Estimated by a model fitted to DFT

Task: estimate the ML-estimated r2SCAN+rVV10 result for NiSi₂ (111) with a Ce (001) overlayer (remark: this method has passed no lab check, and failed one on pairs that react).
Answer: work of interfacial separation per unit area 3.2 J/m2

Task: estimate the ML-estimated r2SCAN+rVV10 result for orthorhombic PdGe (101) deposited on cubic CsBr (110) (remark: this method failed a lab check: work of separation).
Answer: interface separation energy 0.5 J/m2

Q: What does ML-estimated r2SCAN+rVV10 give for cubic ThNiSn (110) deposited on tetragonal Cu₂HgGeS₄ (110)?
A: The interface separation energy is 2.1 J/m2.

Q: What does ML-estimated r2SCAN+rVV10 give for rhombohedral Ga₃PO₇ (11-20) deposited on tetragonal CoF₂ (100)?
A: The interface separation energy is 1.3 J/m2.

Task: estimate the ML-estimated r2SCAN+rVV10 result for tetragonal V₃B₂ (100) deposited on hexagonal Re (10-10).
Answer: interface separation energy 5.6 J/m2

Task: estimate the ML-estimated r2SCAN+rVV10 result for tetragonal CuAl₂ (101) deposited on cubic Pb (111).
Answer: interface separation energy 1.4 J/m2

Q: What does ML-estimated r2SCAN+rVV10 give for P63/mmc InSe(0001) on P3121 BiPO4(0001)?
A: The interface separation energy is 0.3 J/m2.

Q: What does ML-estimated r2SCAN+rVV10 give for cubic LaNi₂ (100) deposited on W (100) (Im-3m)?
A: The interface separation energy is 4 J/m2.

Task: estimate the ML-estimated r2SCAN+rVV10 result for hexagonal Mg (0001) deposited on trigonal TiS₂ (0001) (remark: this method failed a lab check: work of separation).
Answer: interface separation energy 1.2 J/m2

Task: estimate the ML-estimated r2SCAN+rVV10 result for tetragonal Cu₂HgGeS₄ (110) deposited on monoclinic Gd₃BiO₃ (20-1).
Answer: interface separation energy 1.7 J/m2

Q: What does ML-estimated r2SCAN+rVV10 give for Fm-3m TiN(100) on Pa-3 ZnSe2(110) (remark: this method failed a lab check: work of separation)?
A: The interface separation energy is 1 J/m2.

Task: estimate the ML-estimated r2SCAN+rVV10 result for Fd-3m LaRh2(111) on Pm-3m VTc(110).
Answer: interface separation energy 3.1 J/m2

Q: What does ML-estimated r2SCAN+rVV10 give for tetragonal FePt (101) deposited on rhombohedral Sb₂TeSe₂ (0001) (remark: this method failed a lab check: work of separation)?
A: The interface separation energy is 1.1 J/m2.

Q: What does ML-estimated r2SCAN+rVV10 give for orthorhombic MgB₄ (101) deposited on cubic CsBr (110)?
A: The interface separation energy is 0.6 J/m2.

Task: estimate the ML-estimated r2SCAN+rVV10 result for P42/mnm MgF2(110) on P21/c LaVO4(001).
Answer: interface separation energy 0.6 J/m2

Task: estimate the ML-estimated r2SCAN+rVV10 result for tetragonal Hf₂Si (001) deposited on monoclinic Y₂SiO₅ (10-1) (remark: this method failed a lab check: work of separation).
Answer: interface separation energy 1.8 J/m2